compound, method, remark, threshold voltage shift [V]
"(Ga,Be)Ox-inserted amorphous SiO2/HfO2 (inserted cations: 75% Ga, 25% Be)", ML-DFT (r2SCAN), a learned potential made the glass; this method failed a lab check; the HfO2 is largely crystalline, 0.131
"(W,Mg)Ox-inserted amorphous SiO2/HfO2 (inserted cations: 75% W, 25% Mg)", ML-DFT (r2SCAN), a learned potential made the glass; this method failed a lab check; the HfO2 is largely crystalline, -0.194
amorphous SiO2/HfO2 with an oxide layer of 75% Li and 25% Zr, ML-DFT (r2SCAN), a learned potential made the glass; this method failed a lab check; the HfO2 is largely crystalline, -0.739
"(Ga,Sr)Ox-inserted amorphous SiO2/HfO2 (inserted cations: 75% Ga, 25% Sr)", ML-DFT (r2SCAN), a learned potential made the glass; this method failed a lab check; the HfO2 is largely crystalline, -0.316
amorphous SiO2/HfO2 with an oxide layer of 75% Po and 25% V, ML-DFT (r2SCAN), a learned potential made the glass; this method failed a lab check; the HfO2 is largely crystalline, -0.856
"(U,La)Ox-inserted amorphous SiO2/HfO2 (inserted cations: 75% U, 25% La)", ML-DFT (r2SCAN), a learned potential made the glass; this method failed a lab check; the HfO2 is largely crystalline, -0.266
"(Ra,Ga)Ox-inserted amorphous SiO2/HfO2 (inserted cations: 75% Ra, 25% Ga)", ML-DFT (r2SCAN), a learned potential made the glass; this method failed a lab check; the HfO2 is largely crystalline, -0.905
"(B,V)Ox-inserted amorphous SiO2/HfO2 (inserted cations: 75% B, 25% V)", ML-DFT (r2SCAN), a learned potential made the glass; this method failed a lab check; the HfO2 is largely crystalline, -0.163
"(In,Po)Ox-inserted amorphous SiO2/HfO2 at a cation dose of 10.9×10¹⁴ cm⁻² (50% In, 50% Po)", ML-DFT (r2SCAN), a learned potential made the glass; this method failed a lab check; the HfO2 is largely crystalline, -0.579
"(Ca,Ba)Ox-inserted amorphous SiO2/HfO2 (inserted cations: 75% Ca, 25% Ba)", ML-DFT (r2SCAN), a learned potential made the glass; this method failed a lab check; the HfO2 is largely crystalline, -1.045
"(Ti,Sc)Ox-inserted amorphous SiO2/HfO2 (inserted cations: 75% Ti, 25% Sc)", ML-DFT (r2SCAN), a learned potential made the glass; this method failed a lab check; the HfO2 is largely crystalline, -0.066
"(Nd,Pr)Ox-inserted amorphous SiO2/HfO2 (inserted cations: 75% Nd, 25% Pr)", ML-DFT (r2SCAN), a learned potential made the glass; this method failed a lab check; the HfO2 is largely crystalline, -0.590
amorphous SiO2/HfO2 with an oxide layer of 75% Al and 25% La, ML-DFT (r2SCAN), a learned potential made the glass; this method failed a lab check; the HfO2 is largely crystalline, -0.162
amorphous SiO2/HfO2 with an oxide layer of 75% Ba and 25% Ag, ML-DFT (r2SCAN), a learned potential made the glass; this method failed a lab check; the HfO2 is largely crystalline, -1.344
amorphous SiO2/HfO2 with an oxide layer of 75% Dy and 25% In, ML-DFT (r2SCAN), a learned potential made the glass; this method failed a lab check; the HfO2 is largely crystalline, -0.316
"(Mg,W)Ox-inserted amorphous SiO2/HfO2 (inserted cations: 50% Mg, 50% W)", ML-DFT (r2SCAN), a learned potential made the glass; this method failed a lab check; the HfO2 is largely crystalline, -0.200